Surrogate-model predictions

crystal, functional, remark, work of separation [J m⁻²]
TiSe(10-10) on a TaIr3(100) substrate, ML-r²SCAN+rVV10, -, 3.23
Bi2O2Se(112) on a K2MgH4(001) substrate, ML-r²SCAN+rVV10, -, 0.45
CoGe(110) on a NiMnSb(111) substrate, ML-r²SCAN+rVV10, -, 3.38
CaTe(100) on a Ca2PI(0001) substrate, ML-r²SCAN+rVV10, -, 0.19
Mo2N(001) on a RbNdSe2(10-11) substrate, ML-r²SCAN+rVV10, this method failed a lab check: work of separation, 0.93
TaAs(001) on a ZrTe2(0001) substrate, ML-r²SCAN+rVV10, -, 0.3
Mo5Si3(100) on a HgI2(001) substrate, ML-r²SCAN+rVV10, this method failed a lab check: work of separation, 1.48
Ni(111) on a CaUO4(01-12) substrate, ML-r²SCAN+rVV10, this method failed a lab check: work of separation, 1.71